Machine-learning estimates (not calculations):

| Compound | Symmetry | Case | Theory | Remark | Result |
|---|---|---|---|---|---|
| strontium gallium oxide (SrGa2O4) | Cmcm | - | ML-DFT-r2SCAN | - | electron-polaron mass m_pol 0.41 mₑ |
| C3 Co1 Nb3 Sr3 | P63/m | - | ML-DFT-r2SCAN | - | F_vib(200 K) 30.5 meV per atom |
| Br2 Cl4 Cs2 Ta1 | I4/mmm | - | ML-r²SCAN+rVV10 | - | predicted Eg (with SOC) 0.09 eV |
| As4 Br2 O5 | P21/c | - | ML-DFT-r2SCAN | - | shear-wave speed cs 1.66 km/s |
| amorphous Ta50Mg34Hf16 oxide | - | - | ML-r²SCAN+rVV10 | a learned potential made the glass | mean bond length ⟨d⟩ 2.022 Å |
| Ge0.75Si0.25/Ge0.6875Si0.3125 heterojunction, coherently strained to (001)-oriented Si | - | - | ML-HSE06 with spin–orbit coupling | - | predicted bandgap of Si0.25Ge0.75 0.60 eV |
| Cr5AuZn2 | Pbam | - | ML-DFT-r2SCAN | - | interband ε2 averaged over 800–2500 nm 28.3 |
| gallium aluminum phosphide (Ga7AlP8) | F-43m | vanadium dopant on an Al site | ML-r²SCAN, against HSE06's band edges | - | ionisation energy of the defect's deepest level with respect to the closer band edge 0.52 eV |